Estimates, from a fitted model

# ML-estimated formation enthalpy [eV/atom]; ML-estimated thermal conductivity [W/(m K)]
DySbO4 -2.7, 5.6
Ni7Rh -0.02, 97
Co0.96Cu0.04As2.92 -0.24, 10.0
ZrRh2 -0.68, 12.5
Cu2SiO4 -1.8, 5.4
MgP2 -0.53, 7.2
I3CdCs -1.2, 0.335
Be(GaH4)2 0.03, 4.28
CoTe1.8236S0.0564 -0.27, 9.8
CuAgCl3 -0.73, 0.60
gold(III) iodide -0.06, 0.71
B3S2 -0.50, 50
cubic VCdNi2 (No. 225) -0.02, 13.2
Sb5Si3 0.01, 10.0
Ba2CO4 -2.7, 2.08
KCu2O2 -1.1, 1.93
Nd4Cu3MoO12 -2.6, 2.05
TiAu3 -0.33, 22.2
HfSb -0.73, 13.2
NbTaO5 -2.9, 2.98
AlY3 -0.31, 8.4
Sr14Si19 -0.46, 4.57
TiNi2Ge -0.57, 9.3
Ce3Ga5 -0.70, 5.4